Surrogate-model predictions

compound, case, method, remark, ε(4+/6+) − Ev [eV]
monoclinic hafnium dioxide, complex formed by Hf-site Nb and O-site P, estimated HSE06, shallow levels aren't counted, 1.63